Surrogate-model predictions

Formula & Space group & System & Theory & Remark & Result \\
\hline
wurtzite ZnO & P63mc & nearest-neighbor pair of Cd in place of one Zn atom and Ag substituting for Zn & estimated HSE06 & shallow levels aren't counted & +1/0 charge-state transition energy above the VBM 0.33 eV \\
germanium & - & Si substituting for Ge next to Pt at a site normally held by Ge & ML-predicted HSE06 & shallow levels aren't counted & transition level above valence band (0/-1) 0.47 eV \\
HfZrO4 & Pc & Sr on the Hf site beside Ba in place of one Zr atom, an ordered alloy & ML-HSE06 & shallow levels aren't counted & (-2/-4) level measured from the valence band maximum 1.95 eV \\
beta-Ga2O3 & C2/m & Nb_Ga substitutional defect and the Mo-on-Ga substitution on neighbouring sites & surrogate HSE06 & shallow levels aren't counted & position of the +4/+3 level above the VBM 1.38 eV \\
monoclinic HfO2 & - & Na on the Hf site next to Se on the O site & ML-HSE06 & shallow levels aren't counted & location of ε(+3/+1) above the valence band edge 1.52 eV \\
diamond cubic Si & Fd-3m & S substituting for Si in the first coordination shell of a single Ru atom replacing Si & ML-HSE06 & shallow levels aren't counted & transition level above valence band (+2/+1) 0.6 eV \\
InGaZnO4 & P2/m & complex of the Zr_In substitutional defect and an interstitial Cr atom at nearest-neighbour separation, an ordered alloy & ML-predicted HSE06 & shallow levels aren't counted & +4/+3 charge-state transition energy above the VBM 0.87 eV \\
bulk 2H-MoS2 & - & Ca_Mo-Ta_Mo complex & ML-HSE06 & shallow levels aren't counted & energy of the 0/-1 transition above the valence band top 0.21 eV \\
hafnon, HfSiO4 & - & substitutional C on the O site in the first coordination shell of one Si atom in place of a host Hf atom & surrogate HSE06 & shallow levels aren't counted & +1/0 thermodynamic level (from VBM) 3.46 eV \\
3C-SiC & - & single Cl atom replacing Si directly beside the Si monovacancy & estimated HSE06 & shallow levels aren't counted & location of ε(0/-1) above the valence band edge 2.05 eV \\
fluorite CeO2 & - & complex of an interstitial C atom and Ca substituting for Ce at nearest-neighbour separation & ML-HSE06 & shallow levels aren't counted & energy of the +3/+2 transition above the valence band top 0.25 eV \\
zinc-blende InP & - & Nb-on-In substitution as a nearest neighbour of interstitial Cl & ML-estimated HSE06 & shallow levels aren't counted & (+2/+1) level measured from the valence band maximum 0.24 eV \\
wurtzite AlN & P63mc & Ni_i interstitial beside Ge on the Al site & surrogate HSE06 & shallow levels aren't counted & +2/+1 ionization level above the VBM 1.79 eV \\
sinoite (Si2N2O) & - & La_Si substitutional defect paired with S substituting for N at nearest-neighbour distance & ML-predicted HSE06 & shallow levels aren't counted & ε(+1/0) − E_V 1.06 eV \\
α-Al2O3 & R-3c & P_O-H_i pair & ML-estimated HSE06 & shallow levels aren't counted & location of ε(0/-2) above the valence band edge 6.76 eV \\
rutile SnO2 & - & nearest-neighbor pair of a Cr interstitial and a Cl atom at an interstitial site & ML-predicted HSE06 & shallow levels aren't counted & +4/+3 thermodynamic level (from VBM) 1.01 eV \\
C-type Y2O3 & - & nearest-neighbour configuration of Zn at a site normally held by Y and a single Si atom replacing Y & ML-HSE06 & shallow levels aren't counted & energy of the -2/-4 transition above the valence band top 5.46 eV \\
monoclinic ZrO2 & P21/c & complex of the Re-on-Zr substitution and a single C atom replacing O at nearest-neighbour separation & ML-estimated HSE06 & shallow levels aren't counted & -2/-3 level, VBM-referenced 5.14 eV \\
α-quartz SiO2 & - & Al on Si's site next to O on Si's site & ML-predicted HSE06 & shallow levels aren't counted & transition level above valence band (0/-1) 3.1 eV \\
C & Fd-3m & Mg substituting for C paired with an extra, interstitial F atom & estimated HSE06 & shallow levels aren't counted & 0/-1 level, VBM-referenced 1.85 eV \\
beta-Si3N4 & - & first-neighbour pair formed by substitutional Sn on the Si site and the Ag_Si substitutional defect & ML-predicted HSE06 & shallow levels aren't counted & ε(0/-1) − E_V 0.94 eV \\
cubic Sc2O3 & Ia-3 & Al_Sc-Ti_Sc pair & ML-predicted HSE06 & shallow levels aren't counted & location of ε(+1/0) above the valence band edge 4.07 eV \\
litharge-type SnO & - & C at an interstitial site paired with one Nb atom in place of a host Sn atom at nearest-neighbour distance & ML-predicted HSE06 & shallow levels aren't counted & thermodynamic +3/+1 level above the valence band 0.09 eV \\
zinc-blende ZnSe & - & complex of F in place of one Se atom and a Co atom at an interstitial site & ML-predicted HSE06 & shallow levels aren't counted & transition level above valence band (+2/0) 1.68 eV \\
wurtzite GaN & - & Re-on-Ga substitution adjacent to a single Sn atom replacing Ga & ML-HSE06 & shallow levels aren't counted & ε(+1/0) above the valence band maximum 2.6 eV \\
rutile GeO2 & - & nearest-neighbor pair of interstitial chromium and phosphorus on the germanium site & ML-HSE06 & shallow levels aren't counted & +1/0 thermodynamic level (from VBM) 3.47 eV \\
bulk 2H-WSe2 & - & one K atom in place of a host W atom adjacent to N on the Se sublattice & estimated HSE06 & shallow levels aren't counted & transition level for +1/0 relative to the VBM 0.01 eV \\
bixbyite In2O3 & Ia-3 & Zr occupying one In site directly beside C at an interstitial site & surrogate HSE06 & shallow levels aren't counted & energy of the +3/+1 transition above the valence band top 1.99 eV \\